ML estimates for known or invented materials (not first-principles results)

Q: What does ML-r²SCAN give for Na₉Ga₄Ir₃Se₁₅ (space group P-1, No. 2)?
A: The valence-band hole effective mass is 2.6 mₑ.

Q: What does ML-r²SCAN+rVV10 give for KYCdCl6 (space group C2)?
A: The valence-band hole effective mass is 8 mₑ.

Q: What does ML-r²SCAN+U give for Na₂Ni₂B₁₂O₂₁ (space group C2/c, No. 15)?
A: The valence-band hole effective mass is 18 mₑ.

Task: estimate the ML-r²SCAN+rVV10 result for GeH3O3PSn (space group P21/c).
Answer: valence-band hole effective mass 1.9 mₑ